ML-r2SCAN meta-GGA predicts that Pt with Re in solid solution (700 K) has a free energy of segregation to grain boundaries of 0.0 eV.

ML-r2SCAN meta-GGA predicts that Au with Os in solid solution (650 K) has a free energy of segregation to grain boundaries of -0.1 eV.